Within ML-r2SCAN, V3O4 (P2_1/c, no. 14) is found to have a formation energy per atom of -2.54 eV per atom.
Within an ML model of the study of a defect (r²SCAN, against HSE06's band edges), Li at an interstitial site in SnZrO4 (Cmmm, no. 65) (remark: further charges may be stable) is found to have a mid-gap defect formation energy in the most favourable chemical-potential limit of -0.46 eV.
Within ML-r²SCAN and r²SCAN+rVV10, GeHfS3 (P2_1/c, no. 14) is found to have a clamped-ion dielectric permittivity ε(∞) of 7.85.
C9H10EuN3O9 (P-1, no. 2) was studied in ML-r²SCAN+rVV10, where its elastic shear modulus equals 11.7 GPa.